CuC2O2N2H10Cl2 (space group P-1) by ML-r2SCAN+rVV10 → estimated band gap 1.41 eV